These calculated values have been blurred a little, so none is exact

With approximate HSE, we obtain for the complex formed by a Mg dopant on a Ga site and an Al dopant on a Ga site in beta-Ga2O3 an E_bind (energy released on pairing) for n-type limit, EF = Ec of 0.02 eV.
Calculations on Be on Ga's site next to Li on Ga's site in wurtzite GaN in P63mc with approximate HSE (remark: the host may rearrange around Be_Ga–Li_Ga(+1)) yield an E_bind (energy released on pairing) for Be_{Ga}^{0} + Li_{Ga}^{+} -> (Be_{Ga}-Li_{Ga})^{+} of 1.38 eV.
With approximate HSE, we obtain for the complex formed by an O vacancy and a B dopant on a Si site in zircon-type HfSiO4 an E_bind (energy released on pairing) for B_{Si}^{-} + V_{O}^{+} -> (B_{Si}-V_{O})^{0} of 2.2 eV.
With approximate HSE, we obtain for the complex formed by an O vacancy and an Y dopant on a Ti site in anatase (TiO2) (remark: the host may rearrange around Y_Ti(+1)) an E_bind (energy released on pairing) for Fermi level at the host's own trapped hole's level of -0.27 eV.
With approximate HSE, we obtain for the complex formed by a Zn-on-Ga antisite and a Li dopant on a Zn site in monoclinic InGaZnO4 (indium gallium zinc oxide) in P2/m (an ordered alloy) an E_bind (energy released on pairing) for Li_{Zn}^{-} + Zn_{Ga}^{0} -> (Li_{Zn}-Zn_{Ga})^{-} of -0.01 eV.
With approximate r²SCAN, we obtain for diffusion of Co-site Ta via Co vacancies in fluorite-type CoSi2 an Em (3D) of 2.67 eV.
Calculations on Te on Si's site next to interstitial O in diamond cubic Si in Fd-3m with approximate HSE yield a (2+/+) level relative to the valence band maximum of 1.03 eV.
Calculations on the complex formed by a Ta dopant on a Hf site and a Sc dopant on a Hf site in monoclinic HfZrO4 (hafnium zirconium oxide) in Pc (an ordered alloy) with approximate HSE (remark: some electrons of Sc_Hf–Ta_Hf(-4) may be the host's own; some electrons of Ta_Hf(-3) may be the host's own) yield an E_bind (energy released on pairing) for Sc_{Hf}^{-} + Ta_{Hf}^{3-} -> (Sc_{Hf}-Ta_{Hf})^{4-} of -0.03 eV.
With approximate HSE, we obtain for Mg on In's site next to a vacancy of O in bixbyite In2O3 in Ia-3 (remark: the host may rearrange around Mg_In(+1)) an E_bind (energy released on pairing) for Fermi level at the host's own trapped hole's level of 0.28 eV.
With approximate r²SCAN, we obtain for interstitial Au (Au_{i}) diffusion in θ-Al2O3 (-1 charge state) (remark: In r2SCAN a form with the displaced host atom further from the guest, or the host further rearranged, lies up to 0.5 eV below the lowest compact form) a migration barrier along [0 1 0] of 0.96 eV.
With approximate HSE, we obtain for the complex formed by a N dopant on an O site and an In dopant on a Sn site in cassiterite (SnO2) (remark: N_O(+4) may not be converged; the host may rearrange around N_O(+4)) an E_bind (energy released on pairing) for In_{Sn}^{-} + N_{O}^{4+} -> (In_{Sn}-N_{O})^{3+} of 2.83 eV.
Calculations on the complex formed by a F dopant on a C site and a B dopant on a Si site in 4H-SiC with approximate HSE yield an E_bind (energy released on pairing) for B_{Si}^{-} + F_{C}^{3+} -> (B_{Si}-F_{C})^{2+} of 3.23 eV.
With approximate HSE, we obtain for the complex formed by an O vacancy and a Zr dopant on a La site in A-type La2O3 an E_bind (energy released on pairing) for Zr_{La}^{+} + V_{O}^{2+} -> (Zr_{La}-V_{O})^{3+} of 0.35 eV.
Calculations on the complex formed by interstitial F and a Ge dopant on a Si site in low quartz (SiO2) with approximate HSE (remark: Ge_Si–F_i can rearrange into a lower defect; F_i can rearrange into a lower defect) yield an E_bind (energy released on pairing) for Ge_{Si}^{0} + F_{i}^{0} -> (Ge_{Si}-F_{i})^{0} of 0.03 eV.
With approximate HSE, we obtain for interstitial Ni (Ni_{i}) diffusion in zircon-type ZrSiO4 (+2 charge state, unpaired electrons: 2) a migration barrier along [0 0 1] of 1.14 eV.
With approximate HSE, we obtain for a nitrogen–boron divacancy in h-BN (remark: v_B can rearrange into a lower defect) an E_bind (energy released on pairing) for V_{B}^{-} + V_{N}^{+} -> (V_{B}-V_{N})^{0} of 4.85 eV.